Throughout this document, values are a machine-learned model's estimates of what the named functional would produce, not calculations or measurements. Some random noise has been added.

Estimated HSE06 | Br on the O sublattice next to the Se_O substitutional defect in La2O3 | neutral complex binding energy | about -1.32 eV
Evaluating the interfacial work of separation for the Au(111)/Ti-ended aluminium diboride-type TiB2(0001) junction incorporating F at 5.4 atoms per nm² (remark: not checked against measurements) with estimated r2SCAN gives 1.3 J/m².
The estimated r2SCAN number for the segregation energy (dopant energy at the best interface site minus that inside the semiconductor) of Te substituting for Si at the interface of Si(001) with an overlayer of HfIr3 (remark: an idealized interface) is -1.4 eV.
For the work of separation (relaxed separated slabs minus the joined interface, per unit area, with the impurity on its preferred side) of a film of Ru(0001) on fluorite-type CdF2(111) with 1.0e15 atoms/cm² of H at the interface (remark: not checked against measurements), estimated r2SCAN yields 0.3 J/m².
The estimated HSE06 result for the neutral-state binding energy of Ni substituting for Ge as a nearest neighbour of an extra N atom between lattice sites in germanium is 1.48 eV.
For a system consisting of a complex of substitutional Na on the Zn site and one Zr atom in place of a host Zn atom at nearest-neighbour separation in zinc-blende ZnS (remark: all defects neutral), the estimated HSE06 pairwise binding energy is about 4.1 eV.
The estimated r2SCAN value of the interfacial dopant segregation energy for an interface between PdGe and Si(111) containing the Cl interstitial (remark: an idealized interface) is -2.5 eV.
With exchange and correlation described by estimated HSE06, the association energy (energy released on pairing, with all species neutral) for interstitial Mo and a single Sc interstitial side by side in InP (F-43m) is 0.33 eV.
We consider a single Cr interstitial at the buried interface of ScGe (CrB type)-covered Si(001) (remark: an idealized interface), for which the estimated r2SCAN segregation energy (best interface site versus semiconductor bulk, negative values favour pile-up) is about -2.1 eV.
The estimated HSE06 number for the neutral-pair binding energy of zinc-blende InP containing O at a site normally held by P and Sb occupying one In site as nearest neighbours is 1.7 eV.
If estimated r2SCAN+rVV10 is used for a film of Sn(100) on Co2Si-type Ni2Si(210) with Cl at an areal density of 11.3 nm^-2 at the interface (remark: this method has passed no lab check, and failed one on pairs that react), the resulting relaxed film-substrate work of separation is 0.6 J/m2.
Going by estimated r2SCAN, the segregation energy (minimum dopant energy over interface sites minus its energy within the semiconductor) for the Zr_i defect placed at the Li-on-Ge(001) interface (remark: an idealized interface) should be -1.6 eV.
With the estimated r2SCAN functional, the segregation energy (dopant energy at the best interface site minus that inside the semiconductor) for substitutional Zn on the Ge site at the Ge(111) face beneath a layer of ZrGe (remark: an idealized interface) works out to -1.2 eV.
For a system consisting of bulk 2H-WS2 containing substitutional Nb on the W site and the Ru-on-W substitution as nearest neighbours, the estimated HSE06 neutral-pair binding energy (positive when the pair is more stable than its separate neutral parts) is 0.3 eV.
For substitutional Na on the Si site immediately neighbouring one vanadium atom in place of a host Ge atom in SiGe (F-43m), estimated HSE06 gives the binding energy (energy released when two neutral defects form a neutral pair) as about 2.3 eV.
The estimated r2SCAN+rVV10 number for the interfacial work of separation (both surfaces relaxed, impurity retained by the one that binds it more strongly) of a layer of Ti(0001) on a substrate of Bi2O3(-101) (bismite structure) with 1.07 ML of B sandwiched between them (remark: this method failed a lab check: a work of adhesion's change between two substrates) is 2.7 J/m².
